| compound | space group | method | interband ε$_2$ at 1.25 eV |
|---|---|---|---|
| Ni$_4$As | I4$_1$/a, tetragonal | ML-DFT (r2SCAN) | 31.4 |
| Hf2Co2Ag | P4/mbm | ML-DFT (r2SCAN) | 31.1 |
| Ta$_8$Ca$_5$N$_3$ | R$\bar{3}$m, rhombohedral | ML-DFT (r2SCAN) | 24.2 |
| NiGaZnAl | C2/m, monoclinic | ML-DFT (r2SCAN) | 29.4 |
| Al$_3$Tc$_5$ | Cmmm, orthorhombic | ML-DFT (r2SCAN) | 34.1 |
| Li$_{12}$Hf$_4$Au$_3$N$_9$ | Cmcm, orthorhombic | ML-DFT (r2SCAN) | 8.9 |
| Y$_5$Ni$_2$S | I4/mcm, tetragonal | ML-DFT (r2SCAN) | 27.0 |
| Ba$_3$Y$_4$S$_8$ | C2/m, monoclinic | ML-DFT (r2SCAN) | 0.77 |
| TaMn$_2$Co$_6$Se$_9$ | I4/mmm, tetragonal | ML-r2SCAN+rVV10 | 11.2 |
| Ni$_3$In$_2$Bi | Cmcm, orthorhombic | ML-DFT (r2SCAN) | 25.7 |
| Ru$_5$Ni$_3$ | I$\bar{4}$m2, tetragonal | ML-DFT (r2SCAN) | 75 |
| Ga$_7$Al$_5$ | C2/m, monoclinic | ML-DFT (r2SCAN) | 55.7 |
| Ti$_6$NbSi$_5$ | Cmmm, orthorhombic | ML-DFT (r2SCAN) | 29.4 |
| CuCrGa$_2$ | Cmcm, orthorhombic | ML-DFT (r2SCAN) | 30.2 |
| Sr$_2$ScPt$_4$Sb$_3$ | P$\bar{4}$m2, tetragonal | ML-DFT (r2SCAN) | 15.8 |
| Ca$_2$TaCu$_4$Ge$_3$ | P$\bar{4}$m2, tetragonal | ML-DFT (r2SCAN) | 21.0 |
| Sc$_2$SbP | P6$_3$/mmc, hexagonal | ML-DFT (r2SCAN) | 14.8 |
| LaY$_3$Ni$_4$ | Cmmm, orthorhombic | ML-r2SCAN+rVV10 | 23.1 |
| LaEuAu10 | Pmmm | ML-DFT (r2SCAN) | 16.9 |
| Ru$_4$Rh$_2$Pd$_3$ | C2/m, monoclinic | ML-DFT (r2SCAN) | 74 |
| MgZn$_4$In$_2$Pd$_4$ | Pmmm, orthorhombic | ML-DFT (r2SCAN) | 21.0 |
| Y$_2$ZrSc$_{13}$In$_4$Pt$_{10}$ | P4/mmm, tetragonal | ML-DFT (r2SCAN) | 25.9 |
| Nb$_2$Ni$_5$Os$_5$Pt$_{12}$ | P4/nbm, tetragonal | ML-DFT (r2SCAN) | 58.3 |
| HfZr$_5$N$_6$ | C2/m, monoclinic | ML-DFT (r2SCAN) | 2.29 |
| BaFe$_3$Si$_2$ | P6$_3$/mmc, hexagonal | ML-DFT (r2SCAN) | 19.7 |
| Ga6NaBi | P-6m2 | ML-DFT (r2SCAN) | 58.0 |
| SrSb | P-62m | ML-r2SCAN+rVV10 | 1.11 |
| Ga$_5$Al | Cmmm, orthorhombic | ML-DFT (r2SCAN) | 44.9 |
| Zr$_3$ZnAl$_2$ | P4/mmm, tetragonal | ML-DFT (r2SCAN) | 24.3 |
| Pt$_5$SiZn | P4/mmm, tetragonal | ML-DFT (r2SCAN) | 27.6 |
| Ca$_2$Ni$_3$Si$_5$ | Ibam, orthorhombic | ML-DFT (r2SCAN) | 23.1 |
| NbCo$_2$Re | F$\bar{4}$3m, cubic | ML-DFT (r2SCAN) | 33.8 |